Estimates, from a fitted model

Columns: ML-estimated Debye temperature θ_D [kelvin]; ML-estimated Young modulus [GPa]; ML-estimated modulus of compression [GPa]; ML-estimated linear thermal expansion coefficient [ppm/K]; ML-estimated thermal conductivity [W/(m K)]
Ta0.86Re0.14 (Im-3m) is 276 220 220 6.6 37
PbP2Se4 is 170 36 31 17 1.0
CaCo3Ru4O12 (calcium cobalt ruthenium oxide) is 510 210 220 9 3.6
Pd-Tl-Pb compound PdTl1.88Pb0.12 is 153 58 69 21 17
SrSi3Pd0.1Au0.9 is 366 120 90 13 26
In2Si6Er3Mg2Ni10 is 376 170 130 12 22
Ba0.85Ir4As11.78Sb0.22 is 306 180 140 8 4.5
Ge2Ru2Sr3 is 217 64 47 15 2.7
DySiAu is 296 140 110 12 6.9
P0.9As0.1SiS2 is 241 25 15 15 3.8
Ge3IrLa2 is 273 120 90 12 4.7
Co-Fe-Sn compound Co2.63Fe0.37Sn is 332 160 170 13 20
Pb0.8Sn0.02Se0.98Te0.2 is 154 47 40 18 0.53
NaYTe (sodium yttrium telluride) is 231 56 38 21 4.4
Nb-W-Ti-V compound NbWTiV is 321 160 180 7.6 26
Sr2Zr is 164 25 20 17 9
Mg1.7In0.3Si (magnesium indium silicide) is 469 100 54 13 3.8
SrSi4 is 423 100 70 11 16
SnPd2S is 207 80 100 14 14
Al2.5539Ga0.2221Ni5.149Hf0.072 is 450 200 170 13 21
AgNi2CaAsS5 is 279 69 58 14 0.9
Hf0.15Zr2B2Ni5 is 434 240 200 10 7.1
Nd6Ir6PdO22 (neodymium iridium palladium oxide) is 386 180 190 7.3 3.4
MoCs2Br4O2 is 110 13 11 37 0.52